Learned estimates of DFT results for materials that may not exist (not calculations)

1. Na2PtF6 (R-3, no. 148): ML-r2SCAN+rVV10 and r2SCAN Frohlich coupling strength for holes 13.2
2. Ba3YScO6 (R-3c): ML-r2SCAN Frohlich coupling strength for holes 5.1
3. RaZrF6 (Fdd2, no. 43): ML-r2SCAN Frohlich coupling strength for holes 20.1
4. BaY2F8 (C2/m, no. 12): ML-r2SCAN Frohlich coupling strength for holes 13.5
5. ordered Hf0.5Ti0.5O2 (I41/a, no. 88): ML-r2SCAN Frohlich coupling strength for holes 3.16
6. SrBi2F8 (C2/m, no. 12): ML-r2SCAN Frohlich coupling strength for holes 7.6
7. ZnAl2S3Se (P1, no. 1): ML-r2SCAN+rVV10 and r2SCAN Frohlich coupling strength for holes 1.46
8. MgCd4In2Ga2Cu2S12 (I-42m, no. 121): ML-r2SCAN+rVV10 and r2SCAN Frohlich coupling strength for holes 1.36
9. Ca2YNpN4 (P2/m, no. 10): ML-r2SCAN Frohlich coupling strength for holes 1.64
10. majindeite (Mg2Mo3O8): ML-r2SCAN+U Frohlich coupling strength for holes 4.1
11. CaVO3 (P63/mmc, no. 194): ML-r2SCAN+U Frohlich coupling strength for holes 3.00
12. NaK2SbO4 (Pmn21, no. 31): ML-r2SCAN Frohlich coupling strength for holes 11.2
13. HfVRhAl (F-43m, no. 216): ML-r2SCAN Frohlich coupling strength for holes 0.36
14. C19H14F3OP (P-1, no. 2): ML-r2SCAN+rVV10 and r2SCAN Frohlich coupling strength for holes 3.00
15. CaSn7Se12 (P31, no. 144): ML-r2SCAN+rVV10 and r2SCAN Frohlich coupling strength for holes 1.58
16. tetragonal TmAgTe2: ML-r2SCAN+rVV10 and r2SCAN Frohlich coupling strength for holes 0.76
17. AgCo4InSe8 (P1): ML-r2SCAN Frohlich coupling strength for holes 0.176
18. K2CdB(SH)S3 (P-1, no. 2): ML-r2SCAN+rVV10 and r2SCAN Frohlich coupling strength for holes 4.8
19. CsAlMo3Se6S2 (P-42m): ML-r2SCAN+rVV10 and r2SCAN Frohlich coupling strength for holes 0.48
20. AuCrS2 (R3m, no. 160): ML-r2SCAN Frohlich coupling strength for holes 0.314
21. CaMgSi2As4 (Pmn21): ML-r2SCAN Frohlich coupling strength for holes 0.53
22. Ti2RuNiSb2 (I-42d, no. 122): ML-r2SCAN Frohlich coupling strength for holes 0.296
23. YAgP2Se6 (P-31c, no. 163): ML-r2SCAN+rVV10 and r2SCAN Frohlich coupling strength for holes 1.82
24. ordered MgTe0.5Se0.5 (R-3m, no. 166): ML-r2SCAN Frohlich coupling strength for holes 1.59
25. MgZrGeO5 (C2/c, no. 15): ML-r2SCAN Frohlich coupling strength for holes 5.6
26. Ba2Ga2SiO7 (P-1, no. 2): ML-r2SCAN Frohlich coupling strength for holes 9.9
27. Al8Te8Se3S (P-4, no. 81): ML-r2SCAN+rVV10 and r2SCAN Frohlich coupling strength for holes 1.12
28. Na2Pb3(CO3)3F2 (P63/mmc, no. 194): ML-r2SCAN+rVV10 and r2SCAN Frohlich coupling strength for holes 7.3
29. Ba2MgSbAs (Cmc21, no. 36): ML-r2SCAN+rVV10 and r2SCAN Frohlich coupling strength for holes 1.08
30. Rb2TiTeF10 (I4/mmm, no. 139): ML-r2SCAN Frohlich coupling strength for holes 18.7
31. Y4N2Te2O (C2/m, no. 12): ML-r2SCAN Frohlich coupling strength for holes 1.31
32. K2HgO2 (I4/mmm, no. 139): ML-r2SCAN Frohlich coupling strength for holes 6.6